Estimated by a model fitted to DFT

| formula | symmetry | case | theory | remark | result |
|---|---|---|---|---|---|
| diamond cubic Si | Fd-3m | interstitial O next to interstitial O | estimated HSE06 hybrid DFT | - | E_b for neutral pair from neutral constituents (energy released on pairing) 0.64 eV |
| alpha-GaN | - | copper–cobalt defect pair (Cu_{Ga}–Co_{i}) | ML-predicted HSE06 hybrid DFT | shallow levels aren't counted | (1+/0) defect level above the top of the valence band 1.51 eV |
| alpha-Al2O3 | No. 167 | lithium–vacancy defect pair (Li_{Al}–Va_{Al}) | ML-estimated HSE06 hybrid DFT | shallow levels aren't counted | (1-/2-) defect level above the top of the valence band 1.84 eV |
| tetragonal ZrO2 | - | Be_{i} diffusion, doubly positive | ML-estimated HSE06 hybrid DFT | - | migration barrier 1.03 eV |
| ZrSiO4 | I41/amd | Cu on Zr's site next to Li on Zr's site | surrogate HSE06 hybrid DFT | shallow levels aren't counted | (5-/6-) defect level below the bottom of the conduction band 2.21 eV |
| β-Si3N4 | P63/m | N on Si's site next to interstitial Li | ML-predicted HSE06 hybrid DFT | shallow levels aren't counted | (2+/1+) defect level above the top of the valence band 0.28 eV |
| zinc-blende SiGe | - | boron-for-germanium substitution neighboring vanadium at an interstitial site, alloy in an ordered configuration | ML-HSE06 hybrid DFT | - | E_b for (B_{Ge}–vanadium_{i})^0 from B_{Ge}^1- + vanadium_{i}^1+ (energy released on pairing) 0.52 eV |
| MgO | No. 225 | potassium–oxygen defect pair (K_{i}–O_{i}) | ML-predicted HSE06 hybrid DFT | - | E_b for E_F at the CBM (energy released on pairing) 1.25 eV |
| GeO2 | P3121 | Mn migration by the interstitial mechanism, α-quartz, charge +3 | surrogate r2SCAN meta-GGA | - | migration barrier 0.41 eV |
| 2H-MoS2 | - | arsenic–chlorine defect pair (As_{Mo}–Cl_{S}) | ML-predicted HSE06 hybrid DFT | shallow levels aren't counted | (0/1-) defect level above the top of the valence band 1.34 eV |
| tetragonal SrTiO3 | - | Mo_{i} diffusion, doubly positive | estimated r2SCAN meta-GGA | - | migration barrier 1.75 eV |
| HfZrO4 | No. 7 | aluminum–arsenic defect pair (Al_{Hf}–As_{O}), alloy in an ordered configuration | estimated HSE06 hybrid DFT | - | E_b for (Al_{Hf}–As_{O})^6+ from Al_{Hf}^1- + As_{O}^7+ (energy released on pairing) 3.53 eV |
| diamond-cubic Ge | Fd-3m | B on Ge's site next to Be on Ge's site | ML-HSE06 hybrid DFT | - | E_b for (B_{Ge}–Be_{Ge})^3- from B_{Ge}^1- + Be_{Ge}^2- (energy released on pairing) -0.87 eV |
| monoclinic HfO2 | P21/c | Be on Hf's site next to Si on Hf's site | ML-estimated HSE06 hybrid DFT | - | E_b for (Be_{Hf}–Si_{Hf})^3- from Be_{Hf}^2- + Si_{Hf}^1- (energy released on pairing) 0.35 eV |
| zinc-blende AlAs | No. 216 | phosphorus–scandium defect pair (P_{Al}–Sc_{Al}) | estimated HSE06 hybrid DFT | shallow levels aren't counted | (1+/0) defect level above the top of the valence band 1.18 eV |
| zinc-blende CdTe | - | hafnium–zirconium defect pair (Hf_{Cd}–Zr_{Cd}) | surrogate HSE06 hybrid DFT | shallow levels aren't counted | (4+/2+) defect level above the top of the valence band 0.82 eV |
| zinc-blende GaAs | - | copper–manganese defect pair (Cu_{Ga}–Mn_{Ga}) | ML-predicted HSE06 hybrid DFT | - | E_b for E_F at the CBM (energy released on pairing) -0.53 eV |
| 4H-SiC | No. 186 | vanadium-for-silicon substitution neighboring lithium at an interstitial site | estimated HSE06 hybrid DFT | - | E_b for E_F at the VBM (energy released on pairing) 0.08 eV |
| 2H-WS2 | P63/mmc | Ba on W's site next to Cl on S's site | ML-HSE06 hybrid DFT | - | E_b for (Ba_{W}–Cl_{S})^1- from Ba_{W}^2- + Cl_{S}^1+ (energy released on pairing) 1.6 eV |
| diamond-cubic C | - | O_{i} diffusion, net charge 0 | estimated r2SCAN meta-GGA | - | migration barrier 3.51 eV |
| BN | F-43m | La migration by the interstitial mechanism, zinc-blende, charge +3 | ML-predicted r2SCAN meta-GGA | - | migration barrier 2.92 eV |
| rhombohedral LaAlO3 | R-3c | C on O's site next to Cl on O's site | estimated HSE06 hybrid DFT | - | E_b for neutral pair from neutral constituents (energy released on pairing) 2.91 eV |
| wurtzite AlN | - | chlorine–rhenium defect pair (Cl_{N}–Re_{Al}) | ML-estimated HSE06 hybrid DFT | - | E_b for neutral pair from neutral constituents (energy released on pairing) 2.23 eV |
| bulk 2H-WSe2 | - | La_{i} diffusion, triply positive | ML-estimated r2SCAN meta-GGA | - | migration barrier 1.61 eV |
| Cu2O | No. 224 | aluminum–vacancy defect pair (Al_{Cu}–Va_{O}) | ML-estimated HSE06 hybrid DFT | - | E_b for (Al_{Cu}–Va_{O})^1+ from Al_{Cu}^1+ + Va_{O}^0 (energy released on pairing) -0.1 eV |
| alpha-quartz SiO2 | No. 154 | selenium–potassium defect pair (Se_{O}–K_{i}) | ML-estimated HSE06 hybrid DFT | - | E_b for neutral pair from neutral constituents (energy released on pairing) 0.56 eV |
| CaF2 | Fm-3m | Mo on Ca's site next to interstitial N | ML-estimated HSE06 hybrid DFT | shallow levels aren't counted | (0/1-) defect level above the top of the valence band 6.84 eV |
| monoclinic Ga2O3 | - | lithium–iron defect pair (Li_{Ga}–Fe_{i}) | ML-HSE06 hybrid DFT | shallow levels aren't counted | (2+/1+) defect level above the top of the valence band 0.72 eV |
| HfSiO4 | I41/amd | Nb on Hf's site next to Si on Hf's site | surrogate HSE06 hybrid DFT | shallow levels aren't counted | (2+/1+) defect level above the top of the valence band 0.29 eV |
| cubic Y2O3 | Ia-3 | Lu on Y's site next to interstitial N | ML-estimated HSE06 hybrid DFT | shallow levels aren't counted | (0/1-) defect level above the top of the valence band 2.63 eV |
| zinc-blende GaP | F-43m | Cd on Ga's site next to interstitial Li | estimated HSE06 hybrid DFT | - | E_b for (Cd_{Ga}–Li_{i})^0 from Cd_{Ga}^1- + Li_{i}^1+ (energy released on pairing) 0.52 eV |
| A-type La2O3 | - | germanium–nitrogen defect pair (Ge_{La}–N_{O}) | ML-HSE06 hybrid DFT | shallow levels aren't counted | (3+/0) defect level below the bottom of the conduction band 3.23 eV |